{"compound": "orthorhombic CuGe (copper germanide)", "space_group": "Pnma, no. 62", "system": "(011) surface", "method": "ML-DFT-r2SCAN", "electron work function [eV]": 4.53}
{"compound": "β-(AlxGa1−x)2O3 (x = 0.375)/β-(AlxGa1−x)2O3 (x = 0.75), coherently strained to (−201)-oriented β-Al0.5In0.25Ga1.25O3", "method": "an ML model of a dielectric-dependent hybrid + spin-orbit coupling", "remark": "this method failed a lab check", "conduction band offset Ec(β-Al1.5Ga0.5O3) − Ec(β-Al0.75Ga1.25O3) [eV]": 0.61}
{"compound": "In2ScN3", "space_group": "Cmc21", "system": "neutral N vacancy, N-rich", "method": "ML-r2SCAN+rVV10", "E_f [eV]": 1.74}
{"compound": "BaTiO3/YScxLu1−xO3 (x = 0.5), coherently strained to (001)-oriented Sr0.5Pb0.5Hf0.5Sn0.5O3", "method": "an ML model of a dielectric-dependent hybrid + spin-orbit coupling", "remark": "this method failed a lab check", "valence band offset Ev(BaTiO3) − Ev(YSc0.5Lu0.5O3) [eV]": 0.11}
{"compound": "KCr5Se8", "space_group": "C2/m", "method": "ML-DFT-r2SCAN", "effective mass of holes [m₀]": 1.22}
{"compound": "crystalline W3HfC4 on a-ZrO2, with 4.5 O/nm² at the interface", "method": "ML-DFT-r2SCAN", "remark": "a learned potential made the glass", "ideal work of separation with unrelaxed surfaces [J m-2]": 3.46}
{"compound": "tetragonal RbClF", "space_group": "P4/mmm, no. 123", "method": "ML-DFT-HSE06", "predicted band gap Eg [eV]": 4.17}
{"compound": "rhombohedral La16BiP2IrSe9S6", "space_group": "R-3m, no. 166", "method": "ML-r2SCAN+rVV10", "predicted band gap Eg [eV]": 0.00}
{"compound": "monoclinic Ca10As2S7", "space_group": "P21/c, no. 14", "method": "ML-DFT-r2SCAN", "orientation-averaged linear expansion coefficient α(300 K) [ppm/K]": 13.7}
{"compound": "ScAg contact on ZnO (10-10)", "method": "ML-DFT-r2SCAN", "interface energy [J m-2]": -4.43}
{"compound": "crystalline WZrN2 on a-Al2O3", "method": "ML-DFT-r2SCAN", "remark": "a learned potential made the glass; this method failed a lab check", "Φm,eff [eV]": 4.50}
{"compound": "amorphous Si74La26 oxynitride with 69% N", "method": "ML-r2SCAN+rVV10", "remark": "a learned potential made the glass", "formation energy per atom [eV atom⁻¹]": -1.86}
{"compound": "ScAuSn (110) (F-43m) on top of NiCl2 (0001) (R-3m)", "method": "ML-r2SCAN+rVV10 with HSE06 band edges", "valence band offset Ev(ScAuSn) − Ev(NiCl2) [eV]": 3.09}
{"compound": "1L-HfS2 contacted by CoSi2 (111)", "method": "ML-r2SCAN+rVV10", "work of separation without relaxation [J m-2]": 0.40}
{"compound": "Pd8AuSb2", "space_group": "C2/m", "system": "neutral Sb vacancy, Sb-rich", "method": "ML-DFT-r2SCAN", "E_f [eV]": 2.81}
{"compound": "amorphous Ti0.69Nb0.18Bi0.13O2.025", "method": "ML-r2SCAN with HSE06's shift", "remark": "a learned potential made the glass; this method failed a lab check", "predicted Tauc band gap [eV]": 3.86}